These calculated values have been blurred a little, so none is exact

When a Na atom occupying a Zn site paired with interstitial H in sphalerite (ZnS) is calculated with approximate HSE06, the ε(0/-2) referenced to the valence band edge is 3.06 eV.

We ran approximate HSE06 on the Ge_Si-Se_Si complex in diamond cubic Si (Fd-3m) and found that its binding energy for Ge_Si(0) + Se_Si(0) → Ge_Si–Se_Si(0) is 0.14 eV.